Estimates, from a fitted model

# ML-estimated high-frequency dielectric constant; ML-estimated volume per atom [Å³]; ML-estimated incompressibility [GPa]
W₃Os₂Ba₂O₁₂: 5.2 14.4 82
HBrO3: 3.22 13.0 17.3
FeTl₂Na₅Se₇: 6.2 27 24.5
Y₂B₅NO₉: 3.23 10.0 137
Mg2BiO4 (C2/c): 4.37 12.0 123
Sb4Te3Se3: 37.4 29 41.4
Sr3La(AsO4)3: 3.20 14.5 89
cadmium cobaltite (CdCo₂O₄): 5.8 10.4 212